formula & method & remark & Young's modulus [GPa] \\
\hline
Ti-Cu-Co-Ni amorphous alloy (25 at.% Cu, 23 at.% Co and 7 at.% Ni, balance Ti) & ML-r2SCAN meta-GGA & a learned potential made the glass; the modulus is about 15% above a fully relaxed glass's & 110 \\